Machine-learning estimates for materials that may not exist:

Crystal, Space group, Case, Method, Remark, Result
"amorphous SiO2/HfO2 with an oxide layer of 50% Ba and 50% Ho, at 10.9×10¹⁴ cations/cm²", -, -, ML-r²SCAN, a learned potential made the glass; this method failed a lab check; the HfO2 is largely crystalline, ΔVT -0.921 V
AlCNa, P4/nmm, "migration of the C vacancy, path: the easiest", ML-r2SCAN on a learned potential's paths, -, activation energy for migration 2.29 eV
4H-SiC–amorphous Zr0.9Y0.1O1.95 interface, -, -, ML-r2SCAN with hybrid band edges, a learned potential made the glass; this method failed a lab check, conduction band offset (Zr0.9Y0.1O1.95 relative to 4H-SiC) 0.29 eV
B6BeLaMn, C2/m, (11-2) surface plane, ML-r²SCAN, -, specific surface energy 1.96 J/m2
In0.75Al0.25As/InAs0.5P0.5 on InP(001), -, -, ML-HSE06+SOC, this method failed a lab check, conduction band lineup (InAs0.5P0.5 measured from In0.75Al0.25As) -0.12 eV
IrSi on H-terminated diamond(111), -, -, ML-r²SCAN, -, interface energy per unit area 0.85 J/m2
NiAsO3, R3, -, ML-PBEsol, -, shear modulus 51 GPa
GePt2SbSr, P21/m, -, ML-r²SCAN, -, plasma frequency 4.42 eV
Sr3GaAl, Pmmn, -, ML-r²SCAN, -, ΔHf -0.27 eV/atom
Al2Mg3O12Si3, Cc, -, ML-r²SCAN, -, bulk elastic modulus 168 GPa
crystalline MoTaN2/amorphous Al2O3 gate stack, -, -, ML-r²SCAN, a learned potential made the glass, rigid work of separation 1.25 J/m2
C7Ga24N32Ru, P1, -, ML-r²SCAN, -, ΔHf -0.25 eV/atom